Estimated by a model fitted to DFT

| formula | system | functional | result |
|---|---|---|---|
| tetragonal SrTiO3 | one Fe atom in an interstitial position and Fe substituting for Ti on neighbouring sites | ML-predicted HSE06 | binding energy in the neutral charge state 2.78 eV |
| cubic Sc2O3 | complex of substitutional Na on the Sc sublattice and a P atom occupying a Sc site | ML-predicted HSE06 | energy gain upon Na_Sc(-2) + P_Sc(-2) → Na_Sc–P_Sc(-4) -0.53 eV |